Surrogate-model predictions

compound & theory & remark & work of separation per unit area [J/m^2] \\
\hline
fcc Pd(111)/cubic RbAu(100) junction & ML-r2SCAN+rVV10 & this method failed a lab check: work of separation & 1.58 \\
fcc Pt(110)/orthorhombic YCuS$_2$(001) junction & ML-r2SCAN+rVV10 & this method failed a lab check: work of separation & 1.44 \\
fcc Pd(110)/rutile RuO$_2$(101) junction & ML-r2SCAN+rVV10 & - & 2.03 \\
orthorhombic ZrGeTe$_4$(010)/tetragonal Sr$_3$Ti$_2$O$_7$(001) junction & ML-r2SCAN+rVV10 & - & 0.27 \\
cubic ZrRu(110)/cubic GaAs(110) junction & ML-r2SCAN+rVV10 & this method failed a lab check: work of separation & 2.68 \\
rhombohedral Bi$_4$Se$_3$(0001)/rhombohedral KErS$_2$(10$\bar{1}$1) junction & ML-r2SCAN+rVV10 & this method failed a lab check: work of separation & 0.29 \\
fcc Al(111)/hexagonal YGa$_2$(11$\bar{2}$0) junction & ML-r2SCAN+rVV10 & - & 1.96 \\
L21 Co$_2$FeAl(100)/cubic CdS(100) junction & ML-r2SCAN+rVV10 & this method failed a lab check: work of separation & 2.47 \\